Machine-learning estimates, not calculations

Compound & Theory & Remark & Separation work [J m-2] \\
\hline
cubic ScPt$_3$(111) deposited on orthorhombic PbO(100) & ML-predicted r2SCAN+rVV10 & this method failed a lab check: work of separation & 1.11 \\
orthorhombic Cr$_3$C$_2$(100) deposited on cubic PbTiO$_3$(110) & ML-predicted r2SCAN+rVV10 & this method failed a lab check: work of separation & 2.69 \\
body-centered tetragonal In(101) deposited on B2 VTc(110) & ML-predicted r2SCAN+rVV10 & - & 2.98 \\
P63/mmc Sr(0001) on R-3 MnTiO3(0001) & ML-predicted r2SCAN+rVV10 & this method failed a lab check: work of separation & 1.72 \\
bcc Nb(110) deposited on tetragonal MgF$_2$(100) & ML-predicted r2SCAN+rVV10 & this method failed a lab check: work of separation & 0.59 \\
F-43m HoNiSb(110) on P21/m PbTi3O7(100) & ML-predicted r2SCAN+rVV10 & - & 1.14 \\
I4/mcm Ta2Ni(211) on I41/a CaMoO4(112) & ML-predicted r2SCAN+rVV10 & this method failed a lab check: work of separation & 2.1 \\
cubic LiZn(110) deposited on orthorhombic BaCeO$_3$(001) & ML-predicted r2SCAN+rVV10 & this method failed a lab check: work of separation & 1.48 \\